Machine-learning estimates, not calculations

1. monoclinic HfO2 in P21/c, Ta_Hf-Be_i pair: ML-HSE06 complex binding energy with E_F at the host's own trapped hole's level -0.35 eV
2. 4H-SiC, complex of a Co interstitial and an extra, interstitial O atom: ML-estimated HSE06 fixed-charge binding energy (q = +1) 1.06 eV